Learned estimates of DFT results for possibly hypothetical materials (not calculations):

an ML model of a dielectric-dependent hybrid+SOC predicts that the junction between KTa₀.₇₅Nb₀.₂₅O₃ and Ba₀.₅Pb₀.₅Zr₀.₅Ge₀.₅O₃ grown on NaNbO₃(001) (remark: this method failed a lab check) has a CBO (Ba₀.₅Pb₀.₅Zr₀.₅Ge₀.₅O₃ relative to KTa₀.₇₅Nb₀.₂₅O₃) of 1.55 eV.